Estimated by a model fitted to DFT

A complex of C at an interstitial site and an interstitial Fe atom at nearest-neighbour separation in 4H-SiC was studied in ML-predicted HSE06, where its charge-conserving binding energy for C_i(0) + Fe_i(+1) → C_i–Fe_i(+1) equals 1.76 eV.
Within ML-estimated HSE06, the nearest-neighbour configuration of the Sb_Ga substitutional defect and a single C atom replacing Ga in wurtzite GaN (remark: shallow levels aren't counted) is found to have a thermodynamic charge transition level (+2/+1) from the valence band of 2.57 eV.
Interstitial Li beside an Y atom occupying a Hf site in monoclinic HfO2 (P21/c) was studied in ML-estimated HSE06, where its binding energy of the complex formed via Y_Hf(-1) + Li_i(0) → Y_Hf–Li_i(-1) equals 0.17 eV.
The Sn-on-Al substitution and Fe on the Al sublattice on neighbouring sites in wurtzite AlN was studied in ML-estimated HSE06 (remark: shallow levels aren't counted), where its ε(0/-2) referenced to the valence band edge equals 4.9 eV.
Within ML-HSE06, substitutional Sr on the Zr sublattice next to an O_i interstitial in monoclinic ZrO2 (P21/c) is found to have a binding energy of the complex formed via Sr_Zr(0) + O_i(+1) → Sr_Zr–O_i(+1) of 1.37 eV.
Within ML-estimated HSE06, a V_O vacancy next to a Cl_i interstitial in bixbyite Y2O3 (remark: shallow levels aren't counted) is found to have a transition level below conduction band (+2/+1) of 4.2 eV.
The nearest-neighbour configuration of an interstitial Li atom and S occupying one Si site in diamond cubic Si (Fd-3m) was studied in ML-predicted HSE06 (remark: shallow levels aren't counted), where its transition level above valence band (+2/+1) equals 0.06 eV.
Within ML-predicted hybrid DFT (HSE06), a substitutional Re impurity at the Al site paired with interstitial vanadium in α-Al₂O₃ is found to have an association energy (> 0 is attractive) for neutral pair from neutral constituents of 2.14 eV.